Surrogate-model predictions

{"formula": "2H-WS2", "case": "(F(S) + P(W)) complex", "xc": "estimated hybrid DFT (HSE06)", "remark": "shallow levels aren't counted", "(0/-1) level relative to the valence band maximum [eV]": 1.34}
{"formula": "monoclinic ZrO2", "sg": "No. 14", "case": "(I(O) + Mn(i)) complex", "xc": "ML-hybrid DFT (HSE06)", "remark": "shallow levels aren't counted", "(+5/+4) level relative to the valence band maximum [eV]": 1.06}
{"formula": "α-GaN", "case": "(I(N) + Na(i)) complex", "xc": "ML-predicted hybrid DFT (HSE06)", "remark": "shallow levels aren't counted", "(+3/+1) level relative to the valence band maximum [eV]": 2.46}
{"formula": "cubic diamond (C)", "case": "Co at an interstitial site next to vanadium at an interstitial site", "xc": "ML-hybrid DFT (HSE06)", "remark": "shallow levels aren't counted", "(+2/+1) level relative to the valence band maximum [eV]": 1.89}